Surrogate-model predictions

We ran ML-estimated HSE06 on a complex of B at a C site and Cl in place of one Si atom in 4H-SiC and found that its binding energy associated with B_C(-1) + Cl_Si(+1) → B_C–Cl_Si(0) is 1.9 eV.
We ran ML-predicted HSE06 on As on Hf's site next to Sr on Hf's site in monoclinic HfO2 (space group P21/c) and found that its charge-conserving binding energy for As_Hf(+1) + Sr_Hf(0) → As_Hf–Sr_Hf(+1) is 1.02 eV.